ML-r2SCAN+rVV10 with HSE06 band edges predicts that the TiSi2-type RuAl2(111)/orthorhombic Sr2SnS4(100) heterointerface, lattice match 2 has a valence offset (film less substrate) of 2.96 eV.
ML-r2SCAN+rVV10 with HSE06 band edges gives the trigonal SrMg2Sb2(0001)/cubic Cu3NbSe4(100) heterointerface a valence offset (film less substrate) of 1.63 eV.
ML-r2SCAN+rVV10 with HSE06 band edges gives the trigonal SrZn2As2(10-11)/PbFCl-type NdSF(001) heterointerface (remark: 4f levels left out) a valence offset (film less substrate) of 2.38 eV.
ML-r2SCAN+rVV10 with HSE06 band edges predicts that F-43m VFeSb(110) on Fm-3m K2PtCl6(100) has a valence offset (film less substrate) of 1.80 eV.
ML-r2SCAN+rVV10 with HSE06 band edges predicts that the tetragonal ZrO2(101)/monoclinic Ba3P14(010) heterointerface has a valence offset (film less substrate) of -2.61 eV.
ML-r2SCAN+rVV10 with HSE06 band edges gives the rhombohedral RbPrSe2(0001)/orthorhombic SrCO3(100) heterointerface (remark: 4f levels left out) a valence offset (film less substrate) of 4.96 eV.
ML-r2SCAN+rVV10 with HSE06 band edges predicts that the rhombohedral BaTiO3(11-20)/tetragonal CuGaS2(101) heterointerface has a valence offset (film less substrate) of -2.59 eV.
ML-r2SCAN+rVV10 with HSE06 band edges gives the tetragonal SrHCl(001)/anti-Ruddlesden-Popper Ca4P2O(001) heterointerface a valence offset (film less substrate) of -2.79 eV.
ML-r2SCAN+rVV10 with HSE06 band edges predicts that the monoclinic HfS3(001)/tetragonal PtS(101) heterointerface has a valence offset (film less substrate) of -1.06 eV.
ML-r2SCAN+rVV10 with HSE06 band edges gives the β-PbF2(110)/rhombohedral RbLaS2(0001) heterointerface a valence offset (film less substrate) of -2.41 eV.
ML-r2SCAN+rVV10 with HSE06 band edges predicts that the trigonal CaMg2Bi2(0001)/tetragonal CuInSe2(101) heterointerface has a valence offset (film less substrate) of 1.11 eV.
ML-r2SCAN+rVV10 with HSE06 band edges predicts that Imma Zn2SnO4(001) [spinel (100)] on P63/mmc MoSe2(0001) has a valence offset (film less substrate) of -0.95 eV.
ML-r2SCAN+rVV10 with HSE06 band edges predicts that the trigonal ZrSe2(0001)/trigonal CaMg2Bi2(0001) heterointerface has a valence offset (film less substrate) of -1.11 eV.
ML-r2SCAN+rVV10 with HSE06 band edges gives the rock-salt NaI(100)/hexagonal ZnS(0001)A [4H polytype] heterointerface a valence offset (film less substrate) of 0.07 eV.
ML-r2SCAN+rVV10 with HSE06 band edges predicts that the hexagonal CaAgP(10-10)/cubic CdTe(111)B heterointerface has a valence offset (film less substrate) of 1.30 eV.
ML-r2SCAN+rVV10 with HSE06 band edges predicts that I4/mcm KInTe2(110) on P-3m1 Ag2BaS2(0001) has a valence offset (film less substrate) of 0.24 eV.
ML-r2SCAN+rVV10 with HSE06 band edges predicts that I4/mmm Sr4As2O(101) on Pnma SrY2O4(100) has a valence offset (film less substrate) of 2.89 eV.
ML-r2SCAN+rVV10 with HSE06 band edges gives the orthorhombic InS(100)/monoclinic TiS3(10-1) heterointerface, lattice match 2 a valence offset (film less substrate) of -1.30 eV.
ML-r2SCAN+rVV10 with HSE06 band edges predicts that the monoclinic Ba2ZnO3(001)/cubic Si(100) heterointerface has a valence offset (film less substrate) of -2.84 eV.
ML-r2SCAN+rVV10 with HSE06 band edges gives the orthorhombic Cd2GeAs4(100)/tetragonal K2MgH4(001) heterointerface a valence offset (film less substrate) of 1.00 eV.
ML-r2SCAN+rVV10 with HSE06 band edges gives the cubic RbHgF3(110)/orthorhombic RuAs2(101) heterointerface a valence offset (film less substrate) of -1.60 eV.
ML-r2SCAN+rVV10 with HSE06 band edges gives the tetragonal ThOTe(001)/rhombohedral RbDyS2(10-14) heterointerface (remark: 4f levels left out) a valence offset (film less substrate) of -0.01 eV.
ML-r2SCAN+rVV10 with HSE06 band edges gives I41/amd ScVO4(101) on Fm-3m SrTe(100) a valence offset (film less substrate) of -3.59 eV.
ML-r2SCAN+rVV10 with HSE06 band edges gives the cubic Cs2GeF6(111)/cubic GaP(110) heterointerface a valence offset (film less substrate) of -4.42 eV.
ML-r2SCAN+rVV10 with HSE06 band edges predicts that the trigonal BaMg2Bi2(0001)/orthorhombic K2Se3(100) heterointerface has a valence offset (film less substrate) of 1.41 eV.
ML-r2SCAN+rVV10 with HSE06 band edges predicts that the hexagonal K3Sb(0001)/orthorhombic ScAlN2(100) [wurtzite (11-20)] heterointerface has a valence offset (film less substrate) of 1.23 eV.
ML-r2SCAN+rVV10 with HSE06 band edges gives the SiC(110) (F-43m)/cubic GaAs(110) heterointerface a valence offset (film less substrate) of -1.14 eV.
ML-r2SCAN+rVV10 with HSE06 band edges gives the rhombohedral NdAlO3(0001)/cubic InP(111)A heterointerface, lattice match 2 (remark: 4f levels left out) a valence offset (film less substrate) of -3.19 eV.
ML-r2SCAN+rVV10 with HSE06 band edges gives the cubic CdF2(110)/tetragonal CdAs2(100) heterointerface a valence offset (film less substrate) of -4.51 eV.
ML-r2SCAN+rVV10 with HSE06 band edges predicts that Pnnm RuP2(001) on Pna21 MgGeN2(100) has a valence offset (film less substrate) of 1.85 eV.
ML-r2SCAN+rVV10 with HSE06 band edges gives the trigonal Si3N4(10-10)/orthorhombic K2S3(110) heterointerface a valence offset (film less substrate) of -1.32 eV.
ML-r2SCAN+rVV10 with HSE06 band edges predicts that the cubic Ar(100)/tetragonal HfO2(100) heterointerface has a valence offset (film less substrate) of -4.32 eV.